Compound; Space group; Case; Method; Remark; Result
crystalline Hf3TaC4 gate electrode on a-HfO2, with 4.5 O/nm² at the interface; -; -; ML-r2SCAN; a learned potential made the glass; unrelaxed work of separation 3.5 J/m²
Bi(0001)/rock salt-structured CaO(001) interface; -; -; ML-r2SCAN+rVV10; this method failed a lab check; work of separation 0.3 J/m²
amorphous In24.2Zn8.9Sn5.2Hf2O59.7; -; -; ML-r2SCAN+rVV10; a learned potential made the glass; formation energy -1.9 eV/atom
Sc2Al4Sr; I4/mmm; (310) surface; ML-r2SCAN; -; work function 3.3 eV